Throughout this document, values are a machine-learned model's estimates of what the named functional would produce, not calculations or measurements. Some random noise has been added.

What does estimated HSE give for the binding energy (positive if they attract) (between neutral defects) of a vacancy of Al next to As on N's site in wurtzite AlN (P63mc)? 5.1 eV.
Density functional theory with estimated r²SCAN puts the interfacial work of separation (both surfaces relaxed, impurity retained by the one that binds it more strongly) for SnO2(110) coated with Al(111), with 1.2e15 atoms/cm² of fluorine at the boundary (remark: not checked against measurements) at 1.6 J/m².
In estimated r²SCAN, the work of separation (relaxed separated slabs minus the joined interface, per unit area, with the impurity on its preferred side) associated with the K(110)/YB6(111) boundary decorated with fluorine at an areal density of 6.2 nm^-2 (remark: not checked against measurements) is 0.5 J/m².
The estimated r²SCAN functional places the best-site segregation energy (interface minus semiconductor interior) for an interstitial boron atom at the buried interface of Ru-covered Si(111) (remark: an idealized interface) at -2.8 eV.
The vacancy-dopant cluster binding energy (amount by which the neutral cluster lies below all its isolated neutral parts) that estimated HSE assigns to a complex of one vacancy and two In and one Bi on adjoining lattice sites in diamond cubic Si (Fd-3m) is 5.2 eV.
